Estimates for ideal, clean interfaces

surrogate r2SCAN+rVV10 gives the Al3Sc (111)/Zr-terminated 211 MAX-structured Zr2SnC (0001) interface (remark: this method has passed no lab check, and failed one on pairs that react) a work of separation of 3.3 J/m². surrogate r2SCAN+rVV10 predicts that cubic NiMnSb (100)/cubic GaAs (110) (remark: this method failed a lab check: work of separation) has a work of separation of 1.8 J/m². surrogate r2SCAN+rVV10 gives tetragonal Mo5Si3 (101)/cubic ZrMo2 (111) a work of separation of 5.3 J/m². surrogate r2SCAN+rVV10 predicts that tetragonal TiAlN2 (110) [rock salt (100)]/rock-salt ThP (100) has a work of separation of 1.2 J/m². surrogate r2SCAN+rVV10 gives Im-3m W(111) on Pmmn Cu3Ge(100) a work of separation of 3.6 J/m². surrogate r2SCAN+rVV10 gives F-43m CdSe(110) on P63/mmc CuAlO2(10-10) a work of separation of 0.3 J/m². surrogate r2SCAN+rVV10 predicts that α-V2C (010)/hexagonal BaAg5 (0001) has a work of separation of 2.3 J/m². surrogate r2SCAN+rVV10 gives C15 ScNi2 (110)/tetragonal AlInAs2 (112) [zincblende (110)] (remark: this method failed a lab check: work of separation) a work of separation of 2.7 J/m². surrogate r2SCAN+rVV10 predicts that cubic CaTe (100)/orthorhombic CaBr2 (100) has a work of separation of 0.5 J/m². surrogate r2SCAN+rVV10 predicts that Pm-3m Ti3AlC(100) on Pnma PbBr2(100) (remark: this method failed a lab check: work of separation) has a work of separation of 1.1 J/m². surrogate r2SCAN+rVV10 predicts that tetragonal BiOF (001)/4H SiC (11-20) has a work of separation of 2 J/m². surrogate r2SCAN+rVV10 predicts that β′-NbRu (101)/trigonal Te (10-10) (remark: this method failed a lab check: work of separation) has a work of separation of 2.8 J/m². surrogate r2SCAN+rVV10 gives hexagonal Nb3Se4 (10-10)/orthorhombic LaYO3 (001) (remark: this method failed a lab check: work of separation) a work of separation of 1.3 J/m². surrogate r2SCAN+rVV10 gives cubic PrB6 (111)/trigonal CaMg2As2 (0001) (remark: this method failed a lab check: work of separation) a work of separation of 0.8 J/m². surrogate r2SCAN+rVV10 gives CsCl-type TbZn (110)/hexagonal HfB2 (10-11) a work of separation of 2.9 J/m². surrogate r2SCAN+rVV10 gives monoclinic CaGa4O7 (100)/orthorhombic K2PtS2 (011) a work of separation of 0.7 J/m². surrogate r2SCAN+rVV10 gives P6222 TaGe2(10-11) on C2/m Nb6C5(021) a work of separation of 3 J/m². surrogate r2SCAN+rVV10 predicts that bcc Nb (100)/orthorhombic Ag2SO4 (011) (remark: this method failed a lab check: work of separation) has a work of separation of 2.6 J/m². surrogate r2SCAN+rVV10 predicts that cubic NbO (100)/cubic CsF (100) (remark: this method failed a lab check: work of separation) has a work of separation of 1.5 J/m². surrogate r2SCAN+rVV10 gives Pnma CaSnO3(100) on R3c BiFeO3(11-20) a work of separation of 2.9 J/m². surrogate r2SCAN+rVV10 gives cubic ThN (110)/oP10-CrB4 (001) a work of separation of 2.6 J/m². surrogate r2SCAN+rVV10 gives Fm-3m Pt(111) on Pm-3m LaSn3(100) a work of separation of 3.5 J/m². surrogate r2SCAN+rVV10 gives TaN (10-11) [P-6m2]/antiperovskite Ti3InN (100) a work of separation of 3.8 J/m². surrogate r2SCAN+rVV10 predicts that hcp Os (10-10)/monoclinic MnPS3 (001) (remark: this method failed a lab check: work of separation) has a work of separation of 1.6 J/m².